# Approximate values from a learned model for real and hypothetical materials (not first-principles results)

bilayer TiSe5
functional: ML-r²SCAN+rVV10
remark: this method failed a lab check
work of adhesion (W$_{ad}$): 0.288 J/m^2

Sb$_3$Te$_4$ (2L)
functional: ML-r²SCAN+rVV10
remark: this method failed a lab check
work of adhesion (W$_{ad}$): 0.353 J/m^2

bilayer ThTe3
functional: ML-r²SCAN+rVV10
remark: this method failed a lab check
work of adhesion (W$_{ad}$): 0.294 J/m^2

BiCBr (2L)
functional: ML-r²SCAN+rVV10
remark: this method failed a lab check
work of adhesion (W$_{ad}$): 0.262 J/m^2

TiBr$_2$ (2L)
functional: ML-r²SCAN+rVV10
remark: this method failed a lab check
work of adhesion (W$_{ad}$): 0.201 J/m^2

MgPTe$_3$ (2L)
functional: ML-r²SCAN+rVV10
remark: this method failed a lab check
work of adhesion (W$_{ad}$): 0.247 J/m^2

Pd$_2$SbTe$_2$ (2L)
functional: ML-r²SCAN+rVV10
remark: this method failed a lab check
work of adhesion (W$_{ad}$): 0.591 J/m^2

bilayer ThS2I2
functional: ML-r²SCAN+rVV10
remark: this method failed a lab check
work of adhesion (W$_{ad}$): 0.205 J/m^2

OsTe$_2$I$_2$ (2L)
functional: ML-r²SCAN+rVV10
remark: this method failed a lab check
work of adhesion (W$_{ad}$): 0.280 J/m^2

NiS$_2$ (2L)
functional: ML-r²SCAN+rVV10
remark: this method failed a lab check
work of adhesion (W$_{ad}$): 0.448 J/m^2

bilayer Bi2Te3
functional: ML-r²SCAN+rVV10
remark: this method failed a lab check
work of adhesion (W$_{ad}$): 0.301 J/m^2

PtZrSe$_4$ (2L)
functional: ML-r²SCAN+rVV10
remark: this method failed a lab check
work of adhesion (W$_{ad}$): 0.321 J/m^2

bilayer CaI2
functional: ML-r²SCAN+rVV10
remark: this method failed a lab check
work of adhesion (W$_{ad}$): 0.163 J/m^2

CrPS$_3$ (2L)
functional: ML-r²SCAN+rVV10
remark: this method failed a lab check
work of adhesion (W$_{ad}$): 0.270 J/m^2

Ti$_2$PS$_2$ (2L)
functional: ML-r²SCAN+rVV10
remark: this method failed a lab check
work of adhesion (W$_{ad}$): 0.371 J/m^2

NiSbSe$_3$ (2L)
functional: ML-r²SCAN+rVV10
remark: this method failed a lab check
work of adhesion (W$_{ad}$): 0.377 J/m^2